These calculated values have been blurred a little, so none is exact.

The valence offset (film less substrate) that approximate r2SCAN+rVV10 with HSE06 band edges assigns to Pna21 MgSiN2(100) on Pbam PbZrO3(100) is about -0.5 eV.
As for BiOF(001) with a Ba₃TiS₅(001) overlayer, the valence offset (film less substrate) with approximate r2SCAN+rVV10 with HSE06 band edges comes out at 2.5 eV.
Note that the approximate r2SCAN+rVV10 with HSE06 band edges valence offset (film less substrate) for SrS(100) with an YNiSb(110) overlayer is about 2.58 eV.
According to approximate r2SCAN+rVV10 with HSE06 band edges, the valence offset (film less substrate) for Pnma Sb2Se3(100) on P4/nmm AgLaOS(102) equals 0.3 eV.
The value we adopt for the approximate r2SCAN+rVV10 with HSE06 band edges valence offset (film less substrate) of R-3m NaHoS2(10-14) on I4/mmm BaO2(001) (remark: 4f levels left out) is 0.60 eV.
For the valence offset (film less substrate) for F-43m GaN(110) on P-43m Cu3VS4(110), the approximate r2SCAN+rVV10 with HSE06 band edges value is -1.58 eV.
Question: For Pnnm OsSb2(110) on R3m BaTiO3(11-20), what is the valence offset (film less substrate) in approximate r2SCAN+rVV10 with HSE06 band edges? Answer: 2.6 eV.
At the approximate r2SCAN+rVV10 with HSE06 band edges level, the valence offset (film less substrate) for SrBi₂Ta₂O₉(100) with a ZnSiAs₂(100) overlayer is 2.55 eV.
Applied to YCrO₃(001) with a Ga₂AsP(100) [zincblende (110)] overlayer, approximate r2SCAN+rVV10 with HSE06 band edges gives the valence offset (film less substrate) as 2.42 eV.
